All results below come from a machine-learned surrogate that estimates what the named method would give; none is a calculation or measurement. Some random noise has been added.

Evaluating the relaxed work of adhesion for an overlayer of Ni(111) on rutile-type SnO2(100) with 14.0 atoms/nm² of Cl at the buried interface (remark: not checked against measurements) with ML-r2SCAN gives 0.6 J/m2.
The value we adopt for the ML-r2SCAN relaxed work of adhesion of a film of Cd(0001) on CoSi(110) (FeSi structure) with 3.7e14 atoms/cm² of O at the interface (remark: not checked against measurements) is about 0.94 J/m2.
Property: impurity-modified work of separation; system: B-ended NbB2(0001) (aluminium diboride structure) covered first with C at 12.0 atoms per nm² and then with Au(111) (remark: this method has passed no lab check, and failed one on pairs that react); ML-r2SCAN+rVV10 value: about 0.41 J/m2.
With exchange and correlation described by ML-r2SCAN, the relaxed separation work (lower of the values for leaving the impurity on the film or on the substrate) for an overlayer of W(110) on rock salt-type ZrC(110) with an amount of F equivalent to 1.00 ML at the buried interface (remark: not checked against measurements) is about 1.0 J/m².
Note on Cu(111) on MoB2(10-14) (rhombohedral MoB2 structure) with C at 4.3 atoms per nm² between them (remark: not checked against measurements): impurity-modified work of separation with ML-r2SCAN is 2.2 J/m².
Based on ML-r2SCAN, the relaxed interfacial work of separation for the Au(001)/GeO2(100) (rutile structure) junction incorporating 1.2e15 atoms/cm² of B (remark: not checked against measurements) is estimated at 0.9 J/m2.
ML-r2SCAN | a layer of Cu(001) on a substrate of V2C(111) (ζ-Fe2N structure) with C at an areal density of 10.1 nm^-2 sandwiched between them (remark: not checked against measurements) | relaxed work of separation (impurity left on the energetically preferred surface) | 2.19 J/m2
Density functional theory with ML-r2SCAN puts the relaxed separation energy per unit area for Al3Sc(111)/MgF2(110) (rutile structure) with a sheet density of 2.5e14 O atoms per cm² between film and substrate (remark: not checked against measurements) at about 0.65 J/m².
This section concerns an overlayer of Pt(111) on VN(001) (rock salt structure) with an amount of H equivalent to 0.64 ML at the buried interface (remark: this method has passed no lab check, and failed one on pairs that react), whose relaxed work of separation (cost per unit area of detaching the film, with the impurity on the more favourable face) in ML-r2SCAN+rVV10 is about 1.47 J/m².
For a system consisting of the In(101)/Sr-ended cubic perovskite-type SrVO3(001) interface with 6.9e14 N atoms per square centimetre (remark: not checked against measurements), the ML-r2SCAN interfacial work of separation is about 0.0 J/m².
For Ga(010) on ZrO2(110) (polar orthorhombic hafnia structure) with B at 1.17 monolayer coverage where the two meet (remark: not checked against measurements), we find the ML-r2SCAN relaxed work of separation (impurity left on the energetically preferred surface) to be 1.4 J/m².
Applied to MnP-type NiGe(111) coated with Cu(111), with Zr at 7.4 atoms per nm² at the boundary (remark: not checked against measurements), ML-r2SCAN gives the relaxed interfacial work of separation as about 2.6 J/m2.
